{"formula": "AlZn2Zr", "sg": "P4/mmm, no. 123", "xc": "ML-DFT (r2SCAN)", "K [GPa]": 110}